These calculated values have been blurred a little, so none is exact

The (Si_Hf + Ta_Hf) complex in monoclinic HfO₂ (P2₁/c, no. 14) was studied in approximate hybrid DFT (HSE06), where its Eb (energy cost of separating the pair) for Si_Hf[−1] + Ta_Hf[0] -> (Si_Hf–Ta_Hf)[−1] equals 0.04 eV.
The (B_Ga + C_As) complex in zinc-blende GaAs was studied in approximate hybrid DFT (HSE06), where its Eb (energy cost of separating the pair) for neutral defects equals -0.5 eV.
The (In_Si + In_Si) complex in diamond cubic Si (Fd3̄m, no. 227) was studied in approximate hybrid DFT (HSE06), where its Eb (energy cost of separating the pair) for In_Si[−1] + In_Si[0] -> (In_Si–In_Si)[−1] equals 0.34 eV.
The (V_O + V_O) complex in rock-salt MgO was studied in approximate hybrid DFT (HSE06), where its (+1/0) level relative to the valence band maximum equals 4.35 eV.